| Formula | Symmetry | Method | Interband ε2 (0.75 eV) |
|---|---|---|---|
| Ba<sub>4</sub>Pt<sub>3</sub>Cu | Pmm2, #25 | ML-r²SCAN | 9.3 |
| MnRhGa<sub>2</sub> | P4/mmm, #123 | ML-r²SCAN | 29.0 |